Estimates from a network trained on simulations.

With ML-r2SCAN+rVV10, we obtain for glassy Si$_{0.52}$Hf$_{0.48}$O$_{2}$ (remark: a learned potential made the glass) an elastic modulus (E) of 88 GPa. With ML-r2SCAN, we obtain for a-Fe$_{0.64}$Sn$_{0.24}$Ir$_{0.12}$ (remark: a learned potential made the glass; the modulus is about 15% above a fully relaxed glass's) an elastic modulus (E) of 101 GPa.